Approximate values from a learned model for materials that may not exist (not calculations)

Q: What does ML-r²SCAN give for MgNi2BIrRh3 (P4/mmm)?
A: The formation energy is -0.21 eV/atom.

Q: What does ML-HSE06+SOC give for GeSn (Sn fraction 0.125)/GaP, strained to Si0.25Ge0.75 (001) (remark: this method failed a lab check)?
A: The conduction-band edge of GaP above that of Ge0.875Sn0.125 is 0.04 eV.

Task: estimate the ML-r2SCAN+rVV10 result for Co2Si(001) deposited on ZnO(11-20) (remark: this method failed a lab check).
Answer: work per unit area to separate the interface into two free surfaces 1.84 J m-2

Task: estimate the ML-r2SCAN+rVV10 result for glassy HfO2-Al2O3-SiO2 (molar ratio 66.7:21.2:12.1) (remark: a learned potential made the glass).
Answer: formation energy per atom -3.48 eV/atom

Q: What does ML-r²SCAN give for YOs2SiC (Cmcm)?
A: The estimated band gap Eg is 0.00 eV.

Q: What does ML-r²SCAN give for the HfNb5Mo6 (10-13) surface (P-3m1)?
A: The r²SCAN adsorption energy of H is -1.04 eV.

Task: estimate the ML-r²SCAN result for Ta2N3F (P-1).
Answer: effective mass of electrons 0.90 m₀

Task: estimate the ML-r²SCAN result for ZrPd3 on H-terminated diamond(001).
Answer: interfacial energy 1.94 J m-2

Q: What does ML-r²SCAN give for HfRh3 (Pmmn)?
A: The formation energy is -0.70 eV/atom.

Task: estimate the ML-r²SCAN result for SrCo3Ge4 (R3m).
Answer: plasma energy ħω_p 2.91 eV

Task: estimate the ML-r2SCAN+U and HSE06 result for CdZn2MnF8 (I-4).
Answer: static εr 13.4

Task: estimate the ML model of a dielectric-dependent hybrid+SOC result for LaScO3/PbZr0.75Sn0.25O3 on PbSnO3(001) (remark: this method failed a lab check).
Answer: valence-band edge of LaScO3 above that of PbZr0.75Sn0.25O3 -0.77 eV